Estimated by a model fitted to DFT

ML-estimated r²SCAN+rVV10 gives R-3m B13C2(0001) on P63/mmc V2AlC(0001) a work of separation per unit area of 5.52 J/m2.
ML-estimated r²SCAN+rVV10 gives TiTe2(0001) [P-3m1] covered by Ta2Si(211) [I4/mcm] a work of separation per unit area of 1.27 J/m2.
ML-estimated r²SCAN+rVV10 gives Au(111) [Fm-3m] covered by RhTe(10-11) [P63/mmc] a work of separation per unit area of 1.81 J/m2.
ML-estimated r²SCAN+rVV10 predicts that the La(001)/litharge-structured SnO(001) interface (remark: this method failed a lab check: a work of adhesion's change between two substrates) has an interface separation energy of 0.93 J/m2.
ML-estimated r²SCAN+rVV10 predicts that P42/mnm IrO2(101) on F-43m CuBr(100) (remark: this method failed a lab check: work of separation) has a work of separation per unit area of 0.81 J/m2.
ML-estimated r²SCAN+rVV10 predicts that BaZnF4(010) [Cmc21] covered by LaPb3(110) [Pm-3m] (remark: this method failed a lab check: work of separation) has a work of separation per unit area of 0.62 J/m2.
ML-estimated r²SCAN+rVV10 gives ZrAl3(001) [I4/mmm] covered by TmIn3(100) [Pm-3m] a work of separation per unit area of 2.18 J/m2.
ML-estimated r²SCAN+rVV10 gives P63/mmc Cd(10-10) on R-3c LaAlO3(10-11) (remark: this method failed a lab check: work of separation) a work of separation per unit area of 0.72 J/m2.
ML-estimated r²SCAN+rVV10 gives CdS(0001)B [P63mc] covered by Ta2C(0001) [P-3m1] (remark: this method failed a lab check: work of separation) a work of separation per unit area of 3.17 J/m2.
ML-estimated r²SCAN+rVV10 predicts that CaCrO4(110) [I41/amd] covered by Pt2Ge3(100) [Pnma] (remark: this method failed a lab check: work of separation) has a work of separation per unit area of 0.91 J/m2.
ML-estimated r²SCAN+rVV10 gives Cu2GeS3(010) [Cc] covered by Cr2AlC(0001) [P63/mmc] (remark: this method failed a lab check: work of separation) a work of separation per unit area of 3.43 J/m2.
ML-estimated r²SCAN+rVV10 predicts that I4/mmm HfH2(101) on F-43m AlSb(110) (remark: this method failed a lab check: work of separation) has a work of separation per unit area of 1.26 J/m2.
ML-estimated r²SCAN+rVV10 gives P-421m AgYTe2(100) on P-3m1 CaMg2N2(0001) a work of separation per unit area of 0.38 J/m2.
ML-estimated r²SCAN+rVV10 gives ZrGe(010) [Pnma] covered by Ag(111) [Fm-3m] a work of separation per unit area of 2.07 J/m2.
ML-estimated r²SCAN+rVV10 predicts that Cu2ZnGeSe4(101) [I-42m] covered by ZnGeAs2(101) [I-42d] has a work of separation per unit area of 1.04 J/m2.
ML-estimated r²SCAN+rVV10 gives RuB2(100) [Pmmn] covered by YB12(111) [Fm-3m] a work of separation per unit area of 4.61 J/m2.
ML-estimated r²SCAN+rVV10 predicts that Sr2Nb2O7(010) [Cmc21] covered by Ag(100) [Fm-3m] (remark: this method failed a lab check: work of separation) has a work of separation per unit area of 0.63 J/m2.
ML-estimated r²SCAN+rVV10 gives the Ce(111)/rock salt-structured HfN(001) interface (remark: this method has passed no lab check, and failed one on pairs that react) an interface separation energy of 2.63 J/m2.
ML-estimated r²SCAN+rVV10 gives RbAu(110) [Pm-3m] covered by MoC(10-10) [P-6m2] (remark: this method failed a lab check: work of separation) a work of separation per unit area of 1.38 J/m2.
ML-estimated r²SCAN+rVV10 predicts that W(100) [Im-3m] covered by Ni2B(211) [I4/mcm] has a work of separation per unit area of 5.69 J/m2.
ML-estimated r²SCAN+rVV10 gives GdNbO4(010) [C2/c] covered by W(110) [Im-3m] (remark: this method failed a lab check: work of separation) a work of separation per unit area of 1.6 J/m2.
ML-estimated r²SCAN+rVV10 gives AuSn4(110) [Ccce] covered by Os(0001) [P63/mmc] a work of separation per unit area of 2.53 J/m2.
ML-estimated r²SCAN+rVV10 gives Im-3m Cr(100) on P-6m2 MoC(11-20) a work of separation per unit area of 4.18 J/m2.
ML-estimated r²SCAN+rVV10 predicts that Na(111) [Im-3m] covered by WSi2(110) [I4/mmm] has a work of separation per unit area of 1.36 J/m2.